Machine-learning estimates for known or invented materials.

Ti₄GaN₃ [P6₃/mmc] by ML-r2SCAN meta-GGA -> bulk elastic modulus 218 GPa
amorphous Ta56Nb27La17 oxide by ML-r2SCAN+rVV10 (remark: a learned potential made the glass) -> E-modulus 80 GPa
Lu₂Cs₃Cl₉ [R3̄c] by ML-r2SCAN+rVV10 -> CBM effective mass 3.2 m0
Ga₁₂ZnH₁₂ [C2/c] by ML-r2SCAN meta-GGA -> ΔH_f 0.07 eV atom⁻¹
amorphous Al52B30Zr13Ti5 oxide by ML-r2SCAN with HSE06's shift (remark: a learned potential made the glass; this method failed a lab check) -> estimated band gap energy by the Tauc method 4.54 eV
non-crystalline Bi–Sr–O–N (38.2 at.% Bi, 3.8 at.% Sr, 51.6 at.% O and 6.4 at.% N) by ML-r2SCAN+rVV10 (remark: a learned potential made the glass) -> mass per unit volume 7.82 g cm⁻³
CuV₃Ta₂Sc₂ [I4/mmm] by ML-DFT (PBEsol) -> bulk resistivity at room temperature 104 uOhm cm
monoclinic Rb₂PaF₇(001) on top of tetragonal CuInSe₂(103) by ML-r2SCAN+rVV10 with HSE06 band edges -> hole barrier from Rb₂PaF₇ into CuInSe₂ -4.81 eV
Ta₅Se₈ [C2/m] by ML-r2SCAN+rVV10 -> shear modulus 47.7 GPa
Sr3In4O9 [R32] by ML-r2SCAN meta-GGA -> static k value 18.2
F-43m ZnS(110) on Pnma SrH2(100) by ML-r2SCAN+rVV10 (remark: this method failed a lab check) -> work of separation 1.13 J/m^2
PdSrO₃ [Pm3̄m], (210) surface plane by ML-r2SCAN+rVV10 -> E_vac − E_F 5.00 eV
SiAu₃₁S₁₆ [R3̄m] by ML-B3LYP -> ΔH_f -0.16 eV atom⁻¹
Zr3TeO5 [Pmn21] by ML-r2SCAN+rVV10 -> bulk elastic modulus 91 GPa
amorphous Si31Ge36Te33 by ML-r2SCAN meta-GGA (remark: a learned potential made the glass) -> static relative permittivity ε_r 18.9
face-centered cubic Rh, dilute Sn impurity by ML-r2SCAN meta-GGA -> impurity solution energy relative to its pure element -0.70 eV
PdSrS₂ [P4₂/m] by ML-HSE06 hybrid DFT -> ΔH_f -1.35 eV atom⁻¹
Rh₃LaAs [Cmcm] by ML-r2SCAN meta-GGA -> estimated energy band gap 0.00 eV
In₂Ni₂O₅ [P1] by ML-r2SCAN+rVV10 -> ΔH_f -1.56 eV atom⁻¹
FeF₅ [Pbcm] by ML-r2SCAN+U+rVV10 -> effective mass (holes) 7.3 m0
Pd₃PrO₄ [Pm3̄n], (100) surface plane by an ML model of the study of adsorption in HSE06 (starting from r2SCAN+rVV10's structures) -> adsorption energy E_ads of S at the HSE06 level -0.82 eV
MoPrO₄I [P1̄], (100) surface plane, from the bulk band edges by ML-r2SCAN meta-GGA (remark: 4f levels left out) -> IP 6.80 eV
SbNbO₄ [Cc] by ML-r2SCANh -> estimated energy band gap 3.53 eV
NiSr3Cd [Cmcm] by ML-r2SCAN+rVV10 -> ΔH_f -0.04 eV atom⁻¹